# Predictions of a model fitted to DFT for known or invented materials (not calculations)

When tetragonal GeO2(100) contacted by TiSi(001), coincidence cell 2 is calculated with ML-r2SCAN+rVV10 with HSE06 band edges (remark: this method failed a lab check), the φ_Bn is -0.05 eV. We ran ML-DFT-r2SCAN on a neutral vacancy on the O sublattice in LaIn3(BO3)4 (space group No. 155) (in the oxygen-rich limit) and found that its formation energy is 5.54 eV. We ran ML-DFT-r2SCAN on a (110)-oriented surface of AcCa3 (space group No. 221) and found that its work function Φ is 2.79 eV. When Sb4VO5(AsO4)5 (space group No. 85) is calculated with ML-r2SCAN+D4, the bulk modulus is 58 GPa. We ran ML-r2SCAN+rVV10 with HSE06 band edges on YScO3(001) contacted by NiAs(10-11) (remark: this method failed a lab check) and found that its φ_Bn is 3.38 eV. We ran ML-DFT-r2SCAN on MnRh2IrS8 (space group No. 10) and found that its intrinsic resistivity at 300 K is 82 μΩ-cm. When a Mo(111) contact to ML BiOCl is calculated with ML-r2SCAN+rVV10 with HSE06 band edges (remark: this method failed a lab check), the φ_Bn is -0.55 eV. When the Ni3B/ZnS(001) metal-semiconductor junction is calculated with ML-r2SCAN with HSE06 band edges (remark: this method failed a lab check), the φ_Bn is 1.32 eV. When Sc4TaCo5 (space group No. 123) is calculated with ML-DFT-r2SCAN, the Drude plasma frequency is 3.37 eV. We ran ML-r2SCAN+rVV10 on Tl and Zn on each other's sites in Tl2ZnTe2 (space group Ibam) (charge: 0) and found that its formation energy of a close antisite pair is 1.39 eV. When the (100) surface of YBiS3 (space group Pnma) is calculated with ML-r2SCAN+rVV10, the E_surf is 0.57 J m-2. We ran ML-DFT-r2SCAN on SrCoGe3 (space group I4mm) and found that its estimated bandgap is 0.00 eV. We ran ML-r2SCAN and r2SCAN+rVV10 on BaAl2GeSe6 (space group No. 1) and found that its static dielectric constant κ is 12.9. When Cs4Rb6Li2Ni3H25 (space group No. 19) is calculated with ML-r2SCAN+U, the bulk modulus is 15.2 GPa. We ran ML-DFT-HSE06 on CuB2S4O16 (space group No. 15) and found that its electronic dielectric constant is 2.44. When Ta3Pt2B4 (space group No. 71) is calculated with ML-DFT-r2SCAN, the enthalpy of formation is -0.71 eV/atom.